trigonal In₆Mo₂Se₃Cl₄O₂₂ (P321, #150), vacant O site | ML-DD-RSH-CAM (remark: further charges may be stable) | (+/0) charge transition level above the VBM: 3.51 eV
NbS4 (C2/c), N on S's site | ML-r²SCAN+rVV10 with HSE06 band edges (remark: further charges may be stable) | (+/0) charge transition level above the VBM: 0.24 eV
Lu2WS6 (P212121), F on S's site | ML-r²SCAN with HSE06 band edges (remark: further charges may be stable) | (+/0) charge transition level above the VBM: 1.39 eV
rhombohedral RbDyO₂ (R3̄m, #166), F dopant on an O site | ML-r²SCAN with HSE06 band edges (remark: further charges may be stable; 4f levels left out) | (+/0) charge transition level above the VBM: 5.08 eV